Estimates from a network trained on simulations for possibly hypothetical materials (not first-principles results)

Within ML-r2SCAN+U, Ca4Mn3O7(AlO3) (Amm2) is found to have a compressional wave velocity of 7.53 km/s. Within ML-r2SCAN, Ga5Ni4Co (P4/mmm) is found to have a compressional wave velocity of 5.36 km/s. Within ML-r2SCAN, Pd12Mn3Hf (Im-3m) is found to have a compressional wave velocity of 4.74 km/s. Within ML-r2SCAN, In5Y2Zr4 (P2/m) is found to have a compressional wave velocity of 4.49 km/s.